Neural-network predictions for known or invented materials.

Q: What does ML-r2SCAN give for a-SiO₂/(Ra,Be)Ox/a-HfO₂ (Ra:Be = 75:25 in the interlayer) (remark: a learned potential made the glass; this method failed a lab check; the HfO2 is largely crystalline)?
A: The Vt shift is -0.97 V.